amorphous Si34Se11Te55 / ML-r2SCAN+D3 (remark: a learned potential made the glass) / formation energy E_f -0.04 eV atom⁻¹
Mg0.61Si0.39O1.269N0.081 glass / ML-r²SCAN (remark: a learned potential made the glass) / formation energy E_f -2.80 eV atom⁻¹
amorphous Si13Ge8Te45Se34 / ML-r2SCAN+D3 (remark: a learned potential made the glass) / formation energy E_f -0.09 eV atom⁻¹
Ge27As8Se65 glass / ML-r2SCAN+D3 (remark: a learned potential made the glass) / formation energy E_f -0.15 eV atom⁻¹